Surrogate-model predictions

Compound; Method; Work of separation (WoS) [J m-2]
ThRh₃(110) (Pm3̄m) with a Nb₂Se(001) (C2/m) overlayer; ML-estimated r2SCAN+rVV10; 2.66